Surrogate-model predictions for possibly hypothetical materials

[ML-HSE06] yttrium orthoborate (YBO3) (R-3c, no. 167): electronic permittivity = 3.05
[ML-HSE06] TiInAg3S4 (R32, no. 155): electronic permittivity = 6.71
[ML-r²SCAN] B16BiAs8P7 (Pbam, no. 55): electronic permittivity = 10.2
[ML-r²SCAN] C31AsN32 (Imm2): electronic permittivity by r2SCAN = 3.55
[ML-r²SCAN] In4SnTe4 (I-4): electronic permittivity by r2SCAN = 11.0
[ML-HSE06] La24ScTi7O48 (Cm): electronic permittivity = 4.37
[ML-r²SCAN] Sn7Pm2C14O45 (P-1, no. 2): electronic permittivity = 2.91
[ML-r²SCAN] Al3Si4Sn2As3C12 (Cc): electronic permittivity by r2SCAN = 7.96
[ML-r²SCAN] C4H18CaCl2O8 (C2/c): electronic permittivity = 2.37
[ML-r²SCAN and r²SCAN+rVV10] RbNaSe3 (Cmc21): electronic permittivity = 5.53
[ML-r²SCAN] KInSe2 (I4/mcm): electronic permittivity by r2SCAN = 5.28
[ML-HSE06] PdSiF6 (P4, no. 75): electronic permittivity = 2.38